These calculated values have been blurred a little, so none is exact.

The approximate r²SCAN result for the energy to transfer the dopant from the AlN interior to the interface of AlN on (0001) GaN with Se substitution for N at the interface (2.85×10¹⁴ per cm²) is about -0.90 eV.
The approximate r²SCAN value of the highest saddle-point energy for solute jumps for the tin–vacancy pair moving on the aluminum sublattice in zincblende AlAs (charge state -2) is about 0.95 eV.
If you need the E_b(sol–vac) (attraction positive) for Zr migration by the vacancy mechanism in Ru (P63/mmc, hcp, on Ru's site, paired with a vacancy of Ru), approximate r²SCAN gives about 0.5 eV.
Density functional theory with approximate r²SCAN puts the energy change on moving the solute from the main interface site to a substitutional site in the 6th Si atomic layer for Tl substituting for Ge or Si at the Si₀.₅Ge₀.₅/Si(111) heterointerface (1.95×10¹⁴ per cm²) (remark: the alloy is an ordered stand-in) at about 0.16 eV.
The short answer is that the approximate HSE06 (+1/0) donor level below the conduction band for the silicon–beryllium complex (Si(Al)–Be(Al)) in 2H-AlN is about 5.34 eV.
The binding energy of the complex for neutral pair from neutral constituents (positive if bound) for the hydrogen–vacancy complex (Hᵢ–V(O)) in ordered Hf₀.₅Zr₀.₅O₂ (Pc, an ordered alloy) (remark: the atom fills the vacancy), according to approximate HSE06, is 2.14 eV.
The binding energy of the complex for Fermi level in the middle of the gap (positive if bound) obtained with approximate HSE06 for the oxygen–magnesium complex (O(N)–Mg(B)) in h-BN (P6₃/mmc) is about 3.07 eV.
Density functional theory with approximate r²SCAN puts the binding energy of the complex for (F(O)-F(O))•• formed from F(O)• + F(O)• (positive if bound) for F on O's site next to F on O's site in β-Ga2O3 (C2/m) at -0.01 eV.
With approximate r2SCAN+rVV10 with HSE06 band edges, the conduction band step from SrAl₄O₇ to CaGeN₂ for the tetragonal CaGeN₂(101)/monoclinic SrAl₄O₇(100) interface is 1.2 eV.
[approximate r²SCAN] The free energy of solute segregation to grain boundaries for Zn dissolved in Ti at 750 K is about -0.25 eV.
When In0.75Al0.25P/InAs0.1875P0.8125 on InP(001) is treated with approximate HSE06 + SOC, the valence band step from InAs₀.₁₈₇₅P₀.₈₁₂₅ to In₀.₇₅Al₀.₂₅P is about -0.30 eV.
